Machine-learning estimates, not calculations

estimated r2SCAN+rVV10 run on Zr5Si3(10-10)/MoP(0001) stack finished: interfacial work of separation = 4.81 J/m2
estimated r2SCAN+rVV10 run on Pmmn RuB2(110) on P4/nmm WO3(001) (remark: this method failed a lab check: work of separation) finished: interfacial work of separation = 1.23 J/m2
estimated r2SCAN+rVV10 run on CoGe2(110)/BP(110) stack (remark: this method failed a lab check: work of separation) finished: interfacial work of separation = 2.03 J/m2
estimated r2SCAN+rVV10 run on Ir3Si4(100)/ZrSiSe(001) stack finished: interfacial work of separation = 0.86 J/m2
estimated r2SCAN+rVV10 run on Fd-3m YNi2(111) on P-3m1 MgCl2(0001) (remark: this method failed a lab check: work of separation) finished: interfacial work of separation = 0.39 J/m2
estimated r2SCAN+rVV10 run on V3B2(100)/Cu3Au(100) stack finished: interfacial work of separation = 4.53 J/m2
estimated r2SCAN+rVV10 run on P63/mmc Mg(10-10) on R-3m Pt2Te3(0001) finished: interfacial work of separation = 0.83 J/m2
estimated r2SCAN+rVV10 run on La2BiO2(101)/Nb2GaC(0001) stack finished: interfacial work of separation = 2.38 J/m2
estimated r2SCAN+rVV10 run on I4/mmm VNi3(001) on P4/mmm FePt(001) finished: interfacial work of separation = 5.56 J/m2
estimated r2SCAN+rVV10 run on P63/mmc Sr(0001) on Pm-3m HfIr3(111) finished: interfacial work of separation = 2.52 J/m2
estimated r2SCAN+rVV10 run on LuPd(111)/Ti3Al(0001) stack finished: interfacial work of separation = 3.1 J/m2
estimated r2SCAN+rVV10 run on ZrMo2(111)/TiH2(101) stack finished: interfacial work of separation = 4.11 J/m2
estimated r2SCAN+rVV10 run on Ni3N(0001)/PdTe2(0001) stack finished: interfacial work of separation = 2.37 J/m2
estimated r2SCAN+rVV10 run on Imm2 Cu2SnTe3(010) on I4/mmm Bi2O2Te(103) (remark: this method failed a lab check: work of separation) finished: interfacial work of separation = 0.43 J/m2
estimated r2SCAN+rVV10 run on P63/mmc Nb2AlC(0001) on Fd-3m PrPt2(100) finished: interfacial work of separation = 3.95 J/m2
estimated r2SCAN+rVV10 run on F-43m ZnS(100) on P63/mmc WS2(0001) finished: interfacial work of separation = 0.31 J/m2
estimated r2SCAN+rVV10 run on Ru(10-11)/ZrAl3(101) stack finished: interfacial work of separation = 4.44 J/m2
estimated r2SCAN+rVV10 run on Rb2O(110)/BiSe2(100) stack finished: interfacial work of separation = 1.18 J/m2
estimated r2SCAN+rVV10 run on TaSe3(10-1)/SrZn2P2(0001) stack (remark: this method failed a lab check: work of separation) finished: interfacial work of separation = 0.37 J/m2
estimated r2SCAN+rVV10 run on NbAu2(11-20)/SrMoO4(001) stack (remark: this method failed a lab check: work of separation) finished: interfacial work of separation = 1.08 J/m2
estimated r2SCAN+rVV10 run on Im-3m K(110) on Cmcm AgCuS(010) (remark: this method failed a lab check: work of separation) finished: interfacial work of separation = 1.11 J/m2
estimated r2SCAN+rVV10 run on RuO2(100)/BaMg2P2(0001) stack (remark: this method failed a lab check: work of separation) finished: interfacial work of separation = 1.36 J/m2
estimated r2SCAN+rVV10 run on BaGeO3(001)/BaMoO4(101) stack finished: interfacial work of separation = 0.63 J/m2
estimated r2SCAN+rVV10 run on TaRu(111)/LuIr2(100) stack finished: interfacial work of separation = 5.2 J/m2
estimated r2SCAN+rVV10 run on MoSi2(110)/TaO2(101) stack finished: interfacial work of separation = 2.16 J/m2
estimated r2SCAN+rVV10 run on AlB2(0001)/CoSi2(111) stack finished: interfacial work of separation = 2.31 J/m2
estimated r2SCAN+rVV10 run on Pm-3m TmMg(100) on Fm-3m CaO(100) (remark: this method failed a lab check: work of separation) finished: interfacial work of separation = 1.03 J/m2
estimated r2SCAN+rVV10 run on ThGe(100)/CsCl(100) stack (remark: this method failed a lab check: work of separation) finished: interfacial work of separation = 0.56 J/m2
estimated r2SCAN+rVV10 run on Ta(110)/PtCoO2(0001) stack finished: interfacial work of separation = 7.24 J/m2
estimated r2SCAN+rVV10 run on V3B2(110)/LaBr3(10-10) stack (remark: this method failed a lab check: work of separation) finished: interfacial work of separation = 1.19 J/m2
estimated r2SCAN+rVV10 run on ThTe(110)/NaMgAs(101) stack (remark: this method failed a lab check: work of separation) finished: interfacial work of separation = 0.84 J/m2
estimated r2SCAN+rVV10 run on Au(001) coating on β-NaFeO2-structured LiGaO2(010) (remark: this method failed a lab check: a work of adhesion's change between two substrates) finished: interfacial work of separation = 0.96 J/m2